Crystal  Symmetry  Case  Method  Isochoric heat capacity [MJ/(m³ K)]
CaZnOTe  No. 186  at 300 kelvin  ML-r2SCAN+rVV10  1.80
SrMgAs3O2N5  P21/c  at 300 K  ML-DFT (r2SCAN)  2.12
SrV3O8  No. 2  at 300 kelvin  ML-r2SCAN+U  2.37
Ra5Nb2Re2O17  Pc  at 300 K  ML-DFT (r2SCAN)  2.17
La3AuGeSe7  No. 173  at 300 kelvin  ML-r2SCAN+rVV10  1.53
CaSm2NiO6  P21/c  at 300 K  ML-DFT (r2SCAN)  2.66
K2RbTm3Se6  No. 1  at 300 kelvin  ML-r2SCAN+rVV10  1.41
Mg2Al3Ag3Hg4S12  P21  at 300 K  ML-DFT (r2SCAN)  1.62
CrHfTaO6  No. 102  at 300 kelvin  ML-r2SCAN+U  2.73
BaAs2O6  No. 162  at 300 kelvin  ML-DFT (r2SCAN)  2.16
ErLuTeO6  P-31c  at 300 K  ML-r2SCAN+U  2.39
NiTaO4  No. 109  at 300 kelvin  ML-r2SCAN+U  2.90
Ta2Cu4Ni22O31  C2/m  at 300 K  ML-DFT (r2SCAN)  3.38
LiAlGeSiN4  No. 7  at 300 kelvin  ML-DFT (r2SCAN)  2.46
InAl2N3  No. 36  at 300 kelvin  ML-DFT (r2SCAN)  2.30
Mn2TiSe4  No. 62  at 300 kelvin  ML-DFT (r2SCAN)  1.73
KTaBr3Cl3  R3m  at 300 K  ML-r2SCAN+rVV10  1.30
Ba3Ga2BiRhO9  No. 2  at 300 kelvin  ML-DFT (r2SCAN)  2.22
MgSnGe2O6  No. 15  at 300 kelvin  ML-DFT (r2SCAN)  2.35
MnPdAsO6  No. 15  at 300 kelvin  ML-r2SCAN+U  2.88
KAl3Ga2Si5Se8  No. 2  at 300 kelvin  ML-DFT (r2SCAN)  1.42
Ba2MnTeO6  No. 225  at 300 kelvin  ML-r2SCAN+U  2.43
Cs2ZrCdIn4Te4P4  P-1  at 300 K  ML-r2SCAN+rVV10  1.22
SrYCuS3  No. 62  at 300 kelvin  ML-DFT (r2SCAN)  1.78